Rough figures, taken from calculations and perturbed at random.

If approximate r2SCAN is used for interstitial Pd diffusion in hexagonal lanthanum oxide (P3̄m1, neutral), the resulting upper limit of the migration energy for three-dimensional diffusion is about 1.4 eV.
Here the valence band step from ZnSe to Hg₀.₅₆₂₅Zn₀.₄₃₇₅S₀.₉₃₇₅Te₀.₀₆₂₅ for a Hg₀.₅₆₂₅Zn₀.₄₃₇₅S₀.₉₃₇₅Te₀.₀₆₂₅/ZnSe heterostructure, coherently strained to (001)-oriented GaAs is given by approximate HSE06 + SOC as -0.02 eV.
Entry for GaSe/SnSe₂ bilayer (remark: this method failed a lab check: barrier for holes): approximate r²SCAN+rVV10 with HSE06 band edges valence band step from GaSe to SnSe₂ = 0.28 eV.
As for the Si-on-Si₀.₇₅Ge₀.₂₅(001) heterojunction with As incorporated on an interfacial Ge or Si lattice site (0.83×10¹⁴ cm⁻²) (remark: the alloy is an ordered stand-in), the E_seg (from bulk Si) with approximate r2SCAN comes out at about 0.05 eV.
Based on approximate PBE0, the (0/1-) thermodynamic transition level above the valence band edge for the P(Si)–Mg(Si) center in beta-silicon nitride is estimated at about 1.09 eV.
For substitutional Sb on the As or P site at the In₀.₅Al₀.₅As/InP(001) heterointerface (1.43×10¹⁴ cm⁻²), the segregation energy from bulk InP expected from approximate HSE06 is -0.03 eV.
In the case of the Al(Sn)–Al(Sn) center in tetragonal rutile tin dioxide, the association energy ((Al(Sn)–Al(Sn))× formed from Al(Sn)× + Al(Sn)×, positive if bound) from approximate r2SCAN is -0.2 eV.
This section concerns the V(O)–V(O) center in periclase (magnesium oxide), whose lowest total energy found for defects 4.21 Å apart minus that of the nearest pair in the +4 charge state in approximate r2SCAN is 0.47 eV.
The approximate HSE06 value of the energy of the highest saddle point for an impurity jump for vacancy-mediated O diffusion on the S sublattice in bulk 2H-molybdenum disulfide (P6₃/mmc, neutral) (remark: At the highest saddle the closed shell isn't the lowest electronic state; If the spin changes on the way, to 2 unpaired electrons, the barrier in r2SCAN could be as low as 2.74 eV; If the spin changes on the way, to 2 unpaired electrons, the barrier in HSE06 could be as low as 2.54 eV) is about 2.7 eV.
Going by approximate r2SCAN, the metastable (0/1-) thermodynamic transition level above the valence band edge for the Hᵢ–N(O) center in hexagonal lanthanum oxide should be 3.97 eV.
Approximate HSE06 | Sn on Si's site next to interstitial K in alpha-quartz SiO2 (P3221) (remark: the host may rearrange around Sn_Si–K_i(0)) | association energy (neutral pair from neutral constituents, positive if bound) | 2.78 eV
Property: grain boundary segregation free energy; system: Mo alloyed with Pb (T = 650 K); approximate r2SCAN value: about -1.47 eV.
